Mg₂Ag₂Al (space group No. 71) / ML-r2SCAN / vibrational free energy at 100 K 25.2 meV per atom
Cd2MnTeO6 (space group P2) / ML-r2SCAN+U / vibrational free energy at 100 K 57.9 meV per atom
AuZr2S4 (space group P31m) / ML-r2SCAN / vibrational free energy at 100 K 32.0 meV per atom
nickel diphosphide (NiP₂) (space group No. 225) / ML-r2SCAN / vibrational free energy at 100 K 52.9 meV per atom
K₂Li₅H₁₈IrPt₂ (space group No. 1) / ML-r2SCAN / vibrational free energy at 100 K 151.8 meV per atom
Y2Ga3Ag7P2Se8 (space group P21) / ML-r2SCAN / vibrational free energy at 100 K 16.9 meV per atom
Zr₃V₃Ge (space group No. 227) / ML-r2SCAN / vibrational free energy at 100 K 25.9 meV per atom
Ag₂PbAlSe₄ (space group No. 42) / ML-r2SCAN+rVV10 / vibrational free energy at 100 K 14.2 meV per atom
Ba₉Mn₆Te₃As₂O₃₀ (space group No. 1) / ML-r2SCAN+U / vibrational free energy at 100 K 55.9 meV per atom
AgPdF6 (space group P-1) / ML-r2SCAN / vibrational free energy at 100 K 49.3 meV per atom
Ta₃Pt (space group No. 223) / ML-r2SCAN / vibrational free energy at 100 K 16.1 meV per atom
Sr₆Ga₂O₈(NH₂)F (space group No. 5) / ML-r2SCAN / vibrational free energy at 100 K 72.9 meV per atom
IrAl₂Si₂ (space group No. 160) / ML-r2SCAN / vibrational free energy at 100 K 45.2 meV per atom
Ba₅CaO₆ (space group No. 21) / ML-r2SCAN / vibrational free energy at 100 K 28.5 meV per atom
BeAs₄ (space group No. 92) / ML-r2SCAN / vibrational free energy at 100 K 38.5 meV per atom
Fe₂HfGe (space group No. 225) / ML-r2SCAN / vibrational free energy at 100 K 36.3 meV per atom
Ba₂P₆C₃S₂₉ (space group No. 12) / ML-r2SCAN+rVV10 / vibrational free energy at 100 K 51.5 meV per atom
Co₂ZrP (space group No. 225) / ML-r2SCAN / vibrational free energy at 100 K 36.0 meV per atom
CoBiMo₃Au (space group No. 132) / ML-r2SCAN / vibrational free energy at 100 K 22.5 meV per atom
Sr12Y3LuFe3CoO24 (space group P-1) / ML-r2SCAN+U / vibrational free energy at 100 K 49.7 meV per atom
Nb4Ag4Te3SeO24 (space group P-31c) / ML-r2SCAN / vibrational free energy at 100 K 62.8 meV per atom
Sr₃MgIrO₆ (space group No. 167) / ML-r2SCAN / vibrational free energy at 100 K 53.0 meV per atom
K₃InS₃ (space group No. 12) / ML-r2SCAN+rVV10 / vibrational free energy at 100 K 21.9 meV per atom
BaCaMgSbP (space group No. 13) / ML-r2SCAN+rVV10 / vibrational free energy at 100 K 24.0 meV per atom
CaMnSnO₄ (space group No. 74) / ML-r2SCAN+U / vibrational free energy at 100 K 58.9 meV per atom
Ca₂TeS₂ (space group No. 11) / ML-r2SCAN+rVV10 / vibrational free energy at 100 K 27.4 meV per atom
Cs₄TeO₂(AsO₄)₂ (space group No. 13) / ML-r2SCAN / vibrational free energy at 100 K 52.4 meV per atom
K₇U₂AgAs₄O₂₀ (space group No. 12) / ML-r2SCAN / vibrational free energy at 100 K 55.1 meV per atom
CdMo₂SnO₆ (space group No. 9) / ML-r2SCAN / vibrational free energy at 100 K 61.2 meV per atom
Ge2MoS7 (space group F-43m) / ML-r2SCAN+rVV10 / vibrational free energy at 100 K 41.2 meV per atom
Na₂CaCl₄ (space group No. 55) / ML-r2SCAN+U / vibrational free energy at 100 K 23.1 meV per atom
K₂Li₄AsP (space group No. 25) / ML-r2SCAN / vibrational free energy at 100 K 38.4 meV per atom